Values estimated by a neural network for known or invented materials

ML-DFT-r2SCAN run on tetragonal TiVMn₂ (space group P4/mmm) (remark: probably metallic, and in good metals electrons carry most of the heat) finished: κL,min = 1.09 W/m-K
ML-r2SCAN+rVV10 run on rhombohedral Zr₃Sc₅BiAs₈ (space group R-3m) finished: average acoustic velocity = 3.42 km/s